Output of a DFT surrogate for possibly hypothetical materials (not simulated directly)

MnVHgW2Cl14 (space group P-1, No. 2) by ML-r2SCAN+U+rVV10 (remark: without LO-TO splitting) → top optical phonon 374 cm⁻¹
LaCoAl4Si2 (space group P4/mmm, No. 123) by ML-r²SCAN → plasma frequency 3.13 eV
KRu3O6 (space group P2_1, No. 4) by ML-HSE06 → predicted band gap 0.85 eV
amorphous Li33Si24Sr23Hf20 oxide by ML-r2SCAN with HSE06's shift (remark: a learned potential made the glass; this method failed a lab check) → predicted Tauc gap 5.81 eV
Ta12PbGe4C6Bi (space group P-6, No. 174) by ML-LDA → shear modulus 80 GPa
Al0.3125In0.6875As/cadmium sulfide interface, strained to InP (110) by ML-HSE06 + spin-orbit coupling (remark: this method failed a lab check) → hole barrier from the first layer into the second 1.35 eV
Ti in Cu at 450 K by ML-r²SCAN → free energy of segregation to grain boundaries -0.46 eV
Sn(AsO4)(OH) (space group P-1, No. 2) by ML-r²SCAN → electronic permittivity by r2SCAN 3.14
Sr2SiGeB2O9 (space group P21/c), at 300 K by ML-r²SCAN → isotopically pure lattice thermal conductivity 3.9 W/(m K)
La8SnAs5 (space group I-4) by ML-r2SCAN+rVV10 → predicted band gap 0.00 eV
amorphous La48Ti33Nb19 oxide by ML-r2SCAN+rVV10 (remark: a learned potential made the glass) → density 5.34 g/cm³
Pm-3m ScAl3(100) on Pm-3m ScAl3(111), fit 3 by ML-r2SCAN+rVV10 (remark: this method failed a lab check) → work of separation 2.65 J/m²
V3B2/aluminum antimonide (001) interface by ML-r²SCAN → interface energy 1.62 J/m²
glassy Se-Ge-Sb (17 at.% Ge and 14 at.% Sb, balance Se) by ML-r²SCAN (remark: a learned potential made the glass) → static dielectric constant 12.1
rhombohedral aluminum fluoride (10-14)/cubic germanium(100) by ML-r2SCAN+rVV10 with HSE06 band edges → valence offset (film less substrate) -7.25 eV
monolayer MoS2 on Pt(111) by ML-r2SCAN+rVV10 with HSE06 band edges (remark: this method failed a lab check) → electron barrier 0.88 eV